Estimated by a model fitted to DFT

Lu diffusing interstitially in hexagonal boron nitride (+1 charge state) was studied in ML-predicted HSE, where its migration barrier equals 0.36 eV. Co diffusing interstitially in aluminium arsenide (AlAs) (+1 charge state) was studied in surrogate r²SCAN, where its migration barrier equals 0.59 eV. Within ML-r²SCAN, vacancy-mediated Sn diffusion on the Si sublattice in 3C-carborundum (-2 charge state) is found to have a migration barrier of 3.71 eV. Within ML-predicted r²SCAN, vacancy-mediated Fe diffusion on the Al sublattice in corundum aluminum(III) oxide (-4 charge state) is found to have a migration barrier of 2.37 eV. Vacancy-mediated La diffusion on the Si sublattice in elemental silicon (Si) (+1 charge state) was studied in estimated HSE, where its migration barrier equals 2.61 eV. Re migration by the interstitial mechanism in LaAlO3 (R-3c) (rhombohedral, charge +2) was studied in ML-predicted r²SCAN, where its migration barrier equals 2.13 eV. Lu diffusing interstitially in gallium monophosphide (GaP) (+1 charge state) was studied in surrogate r²SCAN, where its migration barrier equals 1.49 eV. F migration by the interstitial mechanism in Au (Fm-3m) (fcc) was studied in estimated r²SCAN, where its migration barrier equals 0.3 eV. Within ML-predicted r²SCAN, vacancy-mediated Ge diffusion on the Ta sublattice in rock-salt tantalum(IV) carbide is found to have a migration barrier of 4.33 eV. Within surrogate HSE, B diffusing interstitially in bixbyite yttrium sesquioxide (+3 charge state) is found to have a migration barrier of 2.07 eV. Ca diffusing interstitially in orthorhombic yttrium(III) fluoride (+2 charge state) was studied in ML-r²SCAN, where its migration barrier equals 1.58 eV. Ga diffusing interstitially in α-quartz silicon(IV) oxide (neutral) was studied in estimated r²SCAN, where its migration barrier equals 0.5 eV.